compound  symmetry  method  result
Zn2OF5  Pc  ML-r2SCAN+U shifted to the HSE06 gap  Abbe number 8
K2ZnBr4 (001)  Pnma, #62  ML-r2SCAN+rVV10  predicted gap at face 4.4 eV